Machine-learning estimates, not calculations

ML-predicted r²SCAN+rVV10 run on film of tungsten disilicide (110) on silver zinc tin sulfide (001) (remark: this method failed a lab check: work of separation) finished: work of separation = 1.27 J/m²
ML-predicted r²SCAN+rVV10 run on film of OsAl2 (001) on hexagonal molybdenum ditelluride (0001) finished: work of separation = 0.94 J/m²